Surrogate-model predictions

orthorhombic disilicon dinitride oxide (space group Cmc2_1, no. 36), interstitial In (In_i) diffusion, q=+3 / estimated DFT-r2SCAN / migration barrier: 0.96 eV
2H-WSe2 (space group P63/mmc), Mn on W's site next to a vacancy of Se / ML-predicted DFT-HSE06 (remark: shallow levels aren't counted) / acceptor ionization energy (1-/0): 0.88 eV